These calculated values have been blurred a little, so none is exact

| compound | symmetry | system | method | double acceptor level (−1/−2) above E_v [eV] |
|---|---|---|---|---|
| monoclinic HfO2 | P2_1/c | Si_Hf–W_Hf pair | approximate DFT-HSE06 | 4.9 |